Learned estimates of DFT results for known or invented materials

Task: estimate the ML-DFT (r2SCAN) result for a v$_{\mathrm{O}}$[0] center in strontium scandium oxide Sr$_{5}$Sc$_{3}$O$_{12}$ (space group P$\bar{6}$2m, No. 189) (O-rich chemical potentials).
Answer: change in total magnetic moment -0.2 Bohr magnetons

Q: What does ML-DFT (r2SCAN) give for a v$_{\mathrm{Ta}}$[0] center in Ta$_{3}$Co$_{3}$Be intermetallic (space group Fd$\bar{3}$m, No. 227) (Ta-rich chemical potentials)?
A: The change in total magnetic moment is 0.0 Bohr magnetons.